Estimates from a network trained on simulations for materials that may not exist (not simulated directly)

ML-r²SCAN+rVV10 run on melt-quenched amorphous P27Te73 (at.%) (remark: a learned potential made the glass) finished: material density = 5.16 g/cm^3
ML-r²SCAN+rVV10 run on melt-quenched amorphous SiO2–La2O3 (74.2 mol% SiO2, 25.8 mol% La2O3) (remark: a learned potential made the glass) finished: material density = 4.26 g/cm^3